Machine-learning estimates, not calculations

| compound | system | functional | association energy ((Pt(C)-Va(Si))²⁻ from Pt(C)¹⁻ + Va(Si)¹⁻, energy cost of separating the pair) [eV] |
|---|---|---|---|
| 4H-silicon carbide | platinum substitutional on carbon adjacent to a vacant silicon site | ML-HSE | 5.24 |